Rough figures, taken from calculations and perturbed at random

* GaN (space group P63mc), migration of interstitial O, wurtzite, charge 0: approximate r2SCAN long-range migration barrier (within the (0 0 1) plane) 1.75 eV
* sapphire (Al2O3), N_O-V_O pair: approximate HSE06 defect-pair binding energy for N_O(-1) + v_O(+1) → N_O–v_O(0) 0.8 eV
* zinc-blende SiGe, Sb_Si-V_Ge pair, an ordered alloy: approximate HSE06 (remark: Sb_Si–v_Ge(0) can rearrange into a lower defect; Sb_Si–v_Ge can rearrange into a lower defect; v_Ge(0) can rearrange into a lower defect) binding energy (Fermi level at the valence band's top) 0.88 eV
* 4H-SiC (space group P63mc), substitutional Si on the C site paired with Si substituting for C at nearest-neighbour distance: approximate HSE06 position of the +1/0 level above the VBM 1.17 eV
* rhombohedral LaAlO3, Hf_Al-Hf_Al pair: approximate HSE06 (remark: the host may rearrange around Hf_Al–Hf_Al(0); the host may rearrange around Hf_Al–Hf_Al(-1); at or just beyond a band edge in HSE06) location of ε(0/-1) above the valence band edge 5.66 eV
* Y2O3, N_int, q = -3, bixbyite: approximate HSE06 (remark: In r2SCAN a form with the displaced host atom further from the guest, or the host further rearranged, lies up to 0.3 eV below the lowest compact form) long-range migration barrier (in all three dimensions) 2.15 eV
* zinc-blende InP, vacancy on the P sublattice as a nearest neighbour of one Cd atom in place of a host In atom: approximate HSE06 defect-pair binding energy for Cd_In(-1) + v_P(+1) → Cd_In–v_P(0) 0.1 eV
* c-BN, Be_B-H_i complex: approximate HSE06 binding energy in the neutral charge state 5.61 eV